Surrogate-model predictions

Formula & Space group & Case & Functional & Remark & Result \\
\hline
β-Ga2O3 & C2/m & complex of a chlorine atom at an interstitial site and interstitial nitrogen & ML-HSE06 & shallow levels aren't counted & -1/-2 ionization level above the VBM 3.95 eV \\
zinc-blende GaP & - & phosphorus-site chlorine neighboring vanadium at an interstitial site & ML-predicted HSE06 & - & binding energy Eb (energy cost of separating the pair) for (Cl_P-vanadium_i)^2+ from Cl_P^+ + vanadium_i^+ 0.25 eV \\
2H-WS2 & - & extra Li atom between lattice sites and Ag substituting for W on neighbouring sites & ML-predicted HSE06 & shallow levels aren't counted & transition level for -1/-2 relative to the VBM 0.84 eV \\
AlN & P63mc & +1 state of mobile interstitial I, wurtzite & ML-predicted HSE06 & - & diffusion barrier 1.65 eV \\
silicon & - & V_Si-Fe_i pair & ML-HSE06 & shallow levels aren't counted & energy of the 0/-1 transition above the valence band top 0.81 eV \\
4H-SiC & - & Si vacancy adjacent to P substituting for Si & ML-estimated HSE06 & - & complex binding energy with E_F at the valence band's top 0.03 eV \\
rhombohedral LaAlO3 & - & B substituting for Al as a nearest neighbour of an empty Al lattice site & estimated HSE06 & shallow levels aren't counted & position of the +1/0 level above the VBM 0.81 eV \\
HfSiO4 & I41/amd & 1NN complex of the Ag-on-Hf substitution with B on the Si sublattice & surrogate HSE06 & - & charge-neutral pair binding energy 1.18 eV \\
zinc-blende SiGe & F-43m & N at a site normally held by Ge adjacent to In at a site normally held by Si, an ordered alloy & ML-estimated HSE06 & shallow levels aren't counted & location of ε(0/-1) above the valence band edge 0.86 eV \\
wurtzite GaN & P63mc & W-on-Ga substitution directly beside In on the Ga sublattice & ML-predicted HSE06 & - & energy gain upon In_Ga(0) + W_Ga(+2) → In_Ga–W_Ga(+2) 0.05 eV \\
cubic Sc2O3 & - & Ga_Sc-S_O pair & ML-HSE06 & - & complex binding energy, Ga_Sc(0) + S_O(+4) → Ga_Sc–S_O(+4) 1.35 eV \\
wurtzite ZnO & P63mc & I_O-In_Zn pair & estimated HSE06 & - & binding energy of the neutral pair -0.66 eV \\
zinc-blende GaSb & - & Sr_Ga–V_Ga complex carrying total charge +2 & ML-r2SCAN & - & energy barrier for diffusion (excluding formation) 1.96 eV \\
bulk hexagonal BN & - & Be_B-Ti_B pair & ML-estimated HSE06 & - & pair binding energy for a Fermi level at the valence band's top 0.73 eV \\
m-ZrO2 & - & P occupying one O site adjacent to a single Ca atom replacing Zr & ML-HSE06 & - & binding energy associated with Ca_Zr(-2) + P_O(+7) → Ca_Zr–P_O(+5) 3.15 eV \\
β-Si3N4 & - & La_Si substitutional defect paired with a single Mg atom replacing Si at nearest-neighbour distance & ML-estimated HSE06 & - & binding energy (positive if they attract) (La_Si(+1) + Mg_Si(0) → La_Si–Mg_Si(+1)) 1.64 eV \\